Machine-learning estimates, not calculations

We ran ML-predicted r2SCAN on Co_i in charge state +1 in SiC (F-43m) (3C) and found that its migration barrier is 2.74 eV.
When As atom at an interstitial site in the +3 charge state in HfO2 (polar orthorhombic) is calculated with ML-r2SCAN, the diffusion barrier is 2.17 eV.